Estimates, from a fitted model

For each compound: ML-estimated thermal conductivity κ [W/(m K)]; ML-estimated modulus of compression [GPa]
Ge0.52Sn0.48Te: 1.02 32.1
RbInTe2: 0.94 17.4
CsPt2Br5: 0.83 14.7
Zn3SbSe3: 1.57 45.6
TmSbPd: 3.04 100
Sc1.33Yb0.67Si2O7 (space group C2/m): 5.2 162
Hf2ZrC3: 32.7 234
NaBiTeO: 0.95 39.2
Lu2Ti2S7 (space group #227): 0.92 80
Ca0.77Sr0.23F2: 4.21 78
Mo3Sb5.2Te1.8: 4.23 110
Cu2GeIn4Se9: 1.57 40.6
MgGaF5: 6.0 72
ZnSnSb0.43As1.57: 2.53 60
Cs3Bi2Br6Cl3: 0.220 13.3
KS3Ta: 1.25 34.2
Sb0.16InAs0.84: 7.7 57
TlLaS2: 1.22 39.9
AgTmSe2: 0.91 57
Ba2O: 5.4 15.9
Mg0.9Zn0.1Te: 3.65 40.1
AgSbO2: 1.34 41.8
CeBiSe2O: 0.82 71
Al2SnBi (space group #122): 21.4 50
Mn0.3Zn0.7O2: 3.61 61
In1.9Sc0.1TeS4: 0.97 25.3
CaTa6O16: 2.87 187
praseodymium dititanate (space group #227): 1.86 183
CaW0.97Mo0.03S4: 1.98 41.1
Sr3CaMn2O9: 1.95 98
Pd3Sn2Te6: 8.4 49.2
Ho5AgS8: 1.54 78